Estimated by a model fitted to DFT

## Mo(110) on Ga-ended Ti2GaC(0001) (211 MAX structure)
estimated r2SCAN+rVV10 results
remark: this method has passed no lab check, and failed one on pairs that react
separation work: 4.18 J m⁻²

## Zr3AlN(010)/Ca3SiO(001) junction
estimated r2SCAN+rVV10 results
remark: this method failed a lab check: work of separation
ideal work of separation (W_sep): 1.55 J m⁻²

## cubic GaN(110)/ScNiBi(110) junction
estimated r2SCAN+rVV10 results
ideal work of separation (W_sep): 1.96 J m⁻²

## Zr(0001)/V2C(110) (ζ-Fe2N structure) stack
estimated r2SCAN+rVV10 results
remark: this method has passed no lab check, and failed one on pairs that react
separation work: 4.31 J m⁻²

## CoSn(20-21)/Os(0001) junction
estimated r2SCAN+rVV10 results
ideal work of separation (W_sep): 3.98 J m⁻²

## Bi2Ru2O7(110)/RbAu(110) junction
estimated r2SCAN+rVV10 results
remark: this method failed a lab check: work of separation
ideal work of separation (W_sep): 0.91 J m⁻²

## P42/mnm MoO2(100) on I4/mcm V5Si3(101)
estimated r2SCAN+rVV10 results
ideal work of separation (W_sep): 3.37 J m⁻²

## RbErS2(10-14)/InP(110) junction
estimated r2SCAN+rVV10 results
ideal work of separation (W_sep): 0.63 J m⁻²